Estimates, from a fitted model

# ML-estimated Debye temperature of CaPr0.7La0.3CuO4: 556 K
# ML-estimated Debye temperature of Ta₀.₅₉Nb₀.₄₁: 260 K
# ML-estimated Debye temperature of V₀.₇₅Ni₀.₂₅C: 922 K
# ML-estimated Debye temperature of Sr₂Ge₃Se₃: 264 K
# ML-estimated Debye temperature of HoZn5Rh: 315 K
# ML-estimated Debye temperature of Ru₀.₀₃₂Nb₀.₇₆₈CoSb: 289 K
# ML-estimated Debye temperature of Dy3Lu2Fe3Cu3Si6: 354 K
# ML-estimated Debye temperature of BiTeRh: 245 K